Task: estimate the ML-r2SCAN+rVV10 result for (Ta2O5)0.45(Bi2O3)0.41(Y2O3)0.14 glass (remark: a learned potential made the glass).
Answer: density 8.02 g/cm³

Task: estimate the ML-DD-RSH-CAM result for Pd vacancy in Na8Pd4TeS7 (Cm) (remark: further charges may be stable).
Answer: transition level above valence band (0/-1) 1.05 eV

Q: What does ML-r2SCAN+rVV10 give for amorphous Ni33Al25La24Zr18 oxide (remark: a learned potential made the glass)?
A: The formation energy is -3.09 eV/atom.

Q: What does ML-r2SCAN+rVV10 give for Al0.34Zr0.33Hf0.19La0.14O0.185N1.05 glass (remark: a learned potential made the glass)?
A: The Young's modulus is 147 GPa.

Task: estimate the ML-DFT-r2SCAN result for La2TaCu3Sn4 (P-4m2).
Answer: estimated band gap 0.00 eV

Q: What does ML-r2SCAN+rVV10 give for cesium zinc chloride (Cs2ZnCl4) (I4/mmm)?
A: The shear modulus is 10.4 GPa.

Task: estimate the ML-RPBE result for the (102) surface of intermetallic Fe2Co2IrGa (P4/mmm).
Answer: adsorption energy of COOH by RPBE -0.88 eV

Task: estimate the ML-DFT-r2SCAN result for ZnIBr (Pmmn) (at 300 K).
Answer: isotopically pure lattice thermal conductivity 1.09 W/(m K)